Machine-learning estimates, not calculations

According to ML-predicted r2SCAN+rVV10, a V6Si5(110)/AlSb(110) stack (remark: this method failed a lab check: work of separation) has an interface separation energy of 1.73 J/m2.